Estimated by a model fitted to DFT

At the ML-predicted r2SCAN level, Li_i^+1 in In0.5Ga0.5As, with In and Ga in alternate (001) planes (the real alloy is mostly random) shows an activation energy for migration of 0.48 eV.
At the ML-estimated r2SCAN level, Cl migration by the interstitial mechanism in Si (Fd-3m) (diamond-cubic, charge -1) shows a migration enthalpy of 1.13 eV.
According to ML-HSE06, the +1 state of interstitially diffusing Ni in SiC (4H) has a long-range migration barrier of 1.58 eV.
According to estimated r2SCAN, Ag on Ti moving with a neighbouring V_Ti in TiC (rock-salt) has a migration barrier of 4.82 eV.
At the ML-r2SCAN level, Fe(i) in the +3 charge state in rock-salt MgO shows a migration enthalpy of 0.81 eV.
According to ML-estimated r2SCAN, Br on interstitial sites with charge -1 in BAs (zinc-blende) has a long-range migration barrier of 1.53 eV.
According to surrogate r2SCAN, vanadium interstitial migration in zinc-blende gallium(III) arsenide (F-43m) (charge state 0) has a migration barrier of 1.11 eV.
At the surrogate r2SCAN level, vacancy-mediated tungsten diffusion in Ge (Fd-3m) (diamond-cubic, on Ge's site, paired with a vacancy of Ge, charge +1) shows a migration barrier of 1.69 eV.
According to estimated r2SCAN, the +3 state of diffusing Al interstitials in InP (F-43m) (zinc-blende) has a migration energy of 1.46 eV.
According to estimated r2SCAN, C_int carrying total charge 0 in Si2N2O (Cmc21) (orthorhombic) has a migration barrier of 1.92 eV.
According to estimated r2SCAN, the interstitial Co atom [+1] in ZrO2 (P21/c) (monoclinic) has a long-range migration barrier of 2.81 eV.
At the ML-predicted HSE06 level, the +5 state of mobile interstitial As in Y3Al5O12 (Ia-3d) (garnet) shows a long-range migration barrier of 1.67 eV.
According to ML-predicted HSE06, vacancy-mediated Ti diffusion in ZnO (P63mc) (wurtzite, on Zn's site, paired with a vacancy of Zn, charge -1) has an energy barrier for diffusion (excluding formation) of 1.41 eV.
At the estimated HSE06 level, Cr_i [+2] in WS2 (P63/mmc) (bulk 2H) shows a rate-limiting migration barrier of 0.98 eV.
At the ML-estimated HSE06 level, the Sb_Cd-V_Cd pair with charge -1 in CdTe (F-43m) (zinc-blende) shows a diffusion barrier of 1.4 eV.
According to ML-estimated r2SCAN, migration of interstitial indium in SnO (P4/nmm) (tetragonal, charge +3) has a diffusion barrier of 0.81 eV.
According to ML-estimated HSE06, P in interstitial configuration in charge state +5 in SiO2 (P3221) (α-quartz) has a migration enthalpy of 1.93 eV.
At the estimated r2SCAN level, Re migration by the interstitial mechanism in YOF (R-3m) (rhombohedral, charge +2) shows a rate-limiting migration barrier of 2.06 eV.
According to ML-predicted r2SCAN, Ba migration by the interstitial mechanism in ZnSe (F-43m) (zinc-blende, charge +2) has an energy barrier for diffusion (excluding formation) of 1.2 eV.
At the surrogate HSE06 level, Sb on interstitial sites [+5] in rhombohedral LiTaO3 shows a rate-limiting migration barrier of 3.51 eV.
According to ML-r2SCAN, F in interstitial configuration in charge state +1 in bixbyite Y2O3 has an activation energy for migration of 2.09 eV.
At the estimated HSE06 level, arsenic migration by the vacancy mechanism in ZnTe (F-43m) (zinc-blende, on Te's site, paired with a vacancy of Te, charge -1) shows a diffusion barrier of 2.01 eV.
At the ML-predicted r2SCAN level, N(i) in bcc Nb shows a rate-limiting migration barrier of 1.29 eV.
At the surrogate r2SCAN level, vacancy-mediated K_Ti (V_Ti partner) in TiSi2 (Fddd) (C54) shows a migration barrier of 3.48 eV.